Approximate values from a learned model for known or invented materials

formula & functional & remark & density [g/cm³] \\
\hline
a-(SnO2)0.852(Ga2O3)0.071(ZnO)0.055(Al2O3)0.022 & ML-r²SCAN+rVV10 & a learned potential made the glass & 6.33 \\
a-(ZnO)0.88(Ga2O3)0.087(SiO2)0.033 & ML-r²SCAN+rVV10 & a learned potential made the glass & 5.32 \\
a-(Nb2O5)0.318(HfO2)0.485(Al2O3)0.136(Y2O3)0.061 & ML-r²SCAN+rVV10 & a learned potential made the glass & 5.93 \\
a-Al0.39Zr0.33La0.18Hf0.1O0.753N0.641 & ML-r²SCAN+rVV10 & a learned potential made the glass & 5.42 \\